{"compound": "monoclinic SrCu3As2", "space_group": "C2/m", "system": "neutral vacant As site, under arsenic-rich conditions", "method": "ML-DFT-r2SCAN", "formation energy [eV]": 1.75}